Estimates from a network trained on simulations for known or invented materials (not first-principles results).

ML-r2SCAN+rVV10 gives Cd4InGaAs2S4 [Cm] a predicted bandgap of 0.82 eV.
ML-HSE06 predicts that triclinic SrBi$_{6}$O$_{20}$P$_{4}$ [P$\bar{1}$] (remark: without LO-TO splitting) has a highest optical phonon frequency at Γ of 1099 cm^-1.
ML-r2SCAN with HSE06 band edges predicts that a Mg substitutional on Te (Mg$_{\mathrm{Te}}$) in orthorhombic CdTe$_{2}$ [Pnnm] (remark: further charges may be stable) has an ε(0/−1) − E$_{v}$ of 0.40 eV.
ML-r2SCAN+rVV10 with HSE06 band edges predicts that Sb(0001) on YAlO3(100) (orthorhombic perovskite structure) has an n-type Schottky barrier of 3.80 eV.
ML-HSE06 predicts that orthorhombic Ca$_{2}$SiO$_{4}$ [Imma] has a predicted bandgap of 5.49 eV.
ML-r2SCAN predicts that tetragonal BeCu$_{2}$GeS$_{4}$ [I$\bar{4}$2m] has a hole effective mass m$_{h}$* of 0.73 m₀.
ML-r2SCAN+rVV10 predicts that monoclinic Mg$_{3}$RbCsCl$_{8}$ [C2/m] (temperature: 300 K) has a phonon thermal conductivity of the isotopically pure crystal of 0.83 W/(m·K).
ML-r2SCAN with HSE06 band edges gives Li on Mg's site in Sr2CaMg3P6O21 [P-1] (in the growth that favours it most) (remark: further charges may be stable) a formation energy for E$_{F}$ in the middle of the band gap of -0.62 eV.
ML-HSE06 predicts that hexagonal ZnHf$_{7}$TeP$_{4}$ [P6$_{3}$/mmc] has a predicted bandgap of 0.00 eV.
ML-r2SCAN predicts that a Lu$_{3}$Sn electrode on ZrO$_{2}$ (remark: a learned potential made the glass) has a work of separation W$_{sep}$ without relaxation of 4.10 J m-2.
ML-r2SCAN with HSE06 band edges predicts that interstitial N in GdN3O9 [C2/m] (in the growth that favours it most) (remark: further charges may be stable) has a formation energy for E$_{F}$ in the middle of the band gap of 3.62 eV.
ML-r2SCAN gives a neutral N vacancy defect (v$_{\mathrm{N}}$) in rhombohedral MnCo$_{2}$N$_{3}$ [R3m] (N-rich) a defect formation enthalpy ΔH$_{f}$ of 0.48 eV.
ML-r2SCAN+rVV10 gives an Yb(111)/FePt(100) junction (remark: this method failed a lab check) a work of interfacial separation of 4.08 J m-2.
ML-r2SCAN+rVV10 with HSE06 band edges predicts that Ta$_{2}$GaC(0001) on a La$_{4}$Ti$_{3}$O$_{12}$(0001) substrate (remark: this method failed a lab check) has an n-type Schottky barrier of 0.31 eV.
ML-r2SCAN+rVV10 gives a (011)-oriented orthorhombic Mg$_{10}$SrBa surface [Pmmm] a specific surface energy of 0.76 J m-2.
ML-HSE06 + SOC predicts that ZnO/AlGaN (Al fraction 0.4375), coherently strained to (10$\bar{1}$0)-oriented GaN (remark: this method failed a lab check) has a barrier height for electrons going from ZnO to Al$_{0.4375}$Ga$_{0.5625}$N of 0.80 eV.
ML-r2SCAN and r2SCAN+rVV10 gives tetragonal Bi$_{2}$Sr$_{4}$O [I4mm] an electronic dielectric constant of 8.1.
ML-r2SCAN gives SrAg3 [P63/mmc] a ħω_p of 5.15 eV.
ML-r2SCAN+rVV10 gives hexagonal AlInMgAs$_{2}$Te [P6$_{3}$mc] a predicted bandgap of 1.37 eV.
ML-r2SCAN gives monoclinic SnGa$_{16}$CrZn$_{7}$Ti$_{8}$Ta$_{4}$ [Cm] a ΔE$_{f}$ of -0.32 eV per atom.
ML-r2SCAN+rVV10 gives amorphous Zn65S35 oxide (remark: a learned potential made the glass) a gravimetric density of 4.28 g/cc.
ML-r2SCAN gives amorphous Al73Si27 oxynitride with 5% N (remark: a learned potential made the glass) a predicted electronic band gap taking tail states into account of 3.86 eV.
ML-r2SCAN+D3 gives glassy germanium-silicon-arsenic (14 at.% Ge, 18 at.% Si and 68 at.% As) (remark: a learned potential made the glass) a predicted E$_{g}$ (without band tails) of 1.46 eV.
ML-r2SCAN gives a largely disordered TlIn electrode on HfO$_{2}$ (remark: a learned potential made the glass; this method failed a lab check) an effective metal work function of 3.94 eV.
ML-r2SCAN+rVV10 gives 1L InSe/Td-MoTe$_{2}$ an ideal work of separation (unrelaxed) of 0.23 J m-2.
ML-r2SCAN predicts that a neutral Sn vacancy in TbSnLa [Cmcm] (Sn-rich) has a defect formation enthalpy ΔH$_{f}$ of 3.40 eV.
ML-r2SCAN+rVV10 gives amorphous Ge20Al8Se67Ga5 (remark: a learned potential made the glass) a ΔE$_{form}$ of -0.33 eV per atom.
ML-HSE06 + SOC gives InGaSb (In fraction 0.75)/Al$_{0.125}$Ga$_{0.875}$As$_{0.125}$Sb$_{0.875}$, coherently strained to (001)-oriented In$_{0.125}$Al$_{0.875}$Sb (remark: this method failed a lab check) a barrier height for electrons going from In$_{0.75}$Ga$_{0.25}$Sb to Al$_{0.125}$Ga$_{0.875}$As$_{0.125}$Sb$_{0.875}$ of 0.06 eV.
ML-r2SCAN+rVV10 predicts that monoclinic Si$_{3}$GeSe$_{4}$ [Pm] has a G of 22.8 GPa.
ML-r2SCAN gives Mn dissolved in Cu at 850 K a Gibbs free energy of grain boundary segregation of -0.23 eV.
ML-r2SCAN+rVV10 predicts that a (101)-oriented monoclinic BiIn$_{3}$S$_{6}$ surface [P2$_{1}$/m] (from the bulk band edges) has an ionization potential of 6.04 eV.
ML-r2SCAN with HSE06 band edges gives ErSi/AlN(0001) (remark: this method failed a lab check; 4f levels left out) an n-type Schottky barrier of 2.06 eV.